Estimates, from a fitted model

Columns: ML-estimated enthalpy of formation ΔH_f [eV/atom]; ML-estimated average atomic volume [Å³]; ML-estimated thermal conductivity k [W/(cm K)]
Cs1 F5 H4 is -2.0, 14.1, 0.012
Al1 Hf1 Zn2 is -0.40, 16.4, 0.52
O7 Sn1 V2 is -2.2, 16.3, 0.054
Ir3 P2 is -0.51, 14.0, 0.30
NaSn2Br5 is -1.1, 31, 0.0045
Ta0.9Cr0.1O2 is -2.9, 11.8, 0.027
Na2MoO3.2S0.8 is -1.9, 16.7, 0.018
Cu2 Rh3 S2 is -0.31, 14.5, 0.027
Ga5 Sm1 is -0.41, 19.7, 0.18
Cl3 I6 Li3 Sb2 is -1.0, 32, 0.0042
Mg2 S1 is -1.1, 19.9, 0.38
Fe4 Te1 is 0.00, 14.4, 0.09
La1 Si4 is -0.36, 19.9, 0.20
Ca2 Fe2 O6 W1 is -2.4, 12.0, 0.027
Co1 F4 K1 Tl1 is -2.4, 16.6, 0.012
Al5 H1 O9 Sr1 is -3.2, 11.6, 0.029